Estimates, from a fitted model

# ML-estimated band gap [electron-volts]; ML-estimated thermal conductivity [W/mK]; ML-estimated bulk modulus [GPa]
MgTe0.92O0.08 = 3.0, 2.98, 42
CdP0.2Tl0.8Se3 = 1.6, 0.53, 29
Rb0.25K0.75BrO3 [R3m, no. 160] = 5.2, 0.96, 19
AgAl0.1Ga0.9O2 = 2.6, 4.20, 160
Gd1 Ni1 O5 P1 = 4.9, 3.52, 130
Ba1 Cu1 Na3 S4 = 1.8, 0.83, 34
Al1 Pr1 S5 Sr2 = 3.3, 0.97, 55
P1 Pb1 Rb1 Se4 = 1.9, 0.55, 17
Bi0.95Yb0.05Br3 = 2.5, 0.433, 13
NaIr2O3.53S0.47 = 1.3, 5.8, 140